Estimates for ideal, clean interfaces

| Compound | Method | Remark | Ideal work of separation [J m-2] |
|---|---|---|---|
| cubic TaC(100) on tetragonal Mn2Au(001) | ML-predicted r2SCAN+rVV10 | - | 3.92 |
| rhombohedral CaCN2(01-12) on cubic CsAu(110) | ML-predicted r2SCAN+rVV10 | - | 0.39 |
| tetragonal Hf3Ge(100) on tetragonal SrTiN2(001) | ML-predicted r2SCAN+rVV10 | this method failed a lab check: work of separation | 2.12 |
| α-NaFeO2-type KBiS2(11-20) on hexagonal CdSe(10-10) | ML-predicted r2SCAN+rVV10 | - | 0.46 |